- film of a-Ga$_{0.9}$La$_{0.1}$O$_{1.09}$N$_{0.27}$ on gallium nitride: ML-r2SCAN with hybrid band edges (remark: a learned potential made the glass; this method failed a lab check) conduction-edge offset (barrier for electrons) 0.4 eV